Machine-learning estimates, not calculations

ML-estimated r2SCAN+rVV10 run on CsCl-type SmRh(100) covered by perovskite Ti3AlC(100) finished: work of interfacial separation = 4.2 J m⁻²
ML-estimated r2SCAN+rVV10 run on interface between Ce(001) and quartz-structured SiO2(0001) (remark: this method failed a lab check: a work of adhesion's change between two substrates) finished: work of separation (WoS) = 0.4 J m⁻²
ML-estimated r2SCAN+rVV10 run on hexagonal BaAgSb(0001) covered by trigonal SrZn2As2(0001) finished: work of interfacial separation = 0.6 J m⁻²
ML-estimated r2SCAN+rVV10 run on P63/mmc C(0001) on P63/mmc SrCuAs(0001) (remark: this method failed a lab check: work of separation) finished: work of interfacial separation = 0.6 J m⁻²
ML-estimated r2SCAN+rVV10 run on B2 TiRe(110) covered by fcc Ag(100) finished: work of interfacial separation = 3.3 J m⁻²
ML-estimated r2SCAN+rVV10 run on orthorhombic Pb2OClF(111) covered by trigonal SrMg2As2(0001) finished: work of interfacial separation = 0.9 J m⁻²
ML-estimated r2SCAN+rVV10 run on orthorhombic YGe3(010) covered by bcc Cr(100) finished: work of interfacial separation = 3.1 J m⁻²
ML-estimated r2SCAN+rVV10 run on orthorhombic ZnSb(100) covered by hexagonal Nb2GaC(0001) (remark: this method failed a lab check: work of separation) finished: work of interfacial separation = 3 J m⁻²
ML-estimated r2SCAN+rVV10 run on tetragonal TiAl(110) covered by orthorhombic CoB(110) finished: work of interfacial separation = 4.5 J m⁻²
ML-estimated r2SCAN+rVV10 run on cubic MgPd(110) covered by β-Ta2N(10-10) finished: work of interfacial separation = 2.8 J m⁻²
ML-estimated r2SCAN+rVV10 run on orthorhombic PtSi(100) covered by tetragonal Ni2B(110) finished: work of interfacial separation = 4.4 J m⁻²
ML-estimated r2SCAN+rVV10 run on cubic ZrRh3(100) covered by hexagonal Ru(10-11) finished: work of interfacial separation = 5.1 J m⁻²
ML-estimated r2SCAN+rVV10 run on cubic ScPdSb(110) covered by orthorhombic GeSe(001) finished: work of interfacial separation = 1.2 J m⁻²
ML-estimated r2SCAN+rVV10 run on AlB2-type YSi2(11-20) covered by η′-Cu6Sn5(100) finished: work of interfacial separation = 1.4 J m⁻²
ML-estimated r2SCAN+rVV10 run on L12 NbIr3(100) covered by cubic Mo3Ge(100) finished: work of interfacial separation = 4.7 J m⁻²
ML-estimated r2SCAN+rVV10 run on tetragonal Dy2O2Te(101) covered by hexagonal ZnS(10-10) finished: work of interfacial separation = 0.9 J m⁻²